Ba3 Er2 Ni2 O10 Pt1(2-1-12) surface (P312, trigonal) (from the bulk band edges) was studied in ML-HSE (remark: 4f levels left out), where its E_vac − E_VBM equals 5.03 eV.